Surrogate-model predictions for possibly hypothetical materials (not first-principles results).

compound	theory	mass density [g/cm3]
a-Si28.6Mg8.9Y2.8O38.2N21.5	an ML model of a learned potential	2.9
amorphous Sc78Si15Ti7 oxide	an ML model of a learned potential	3.6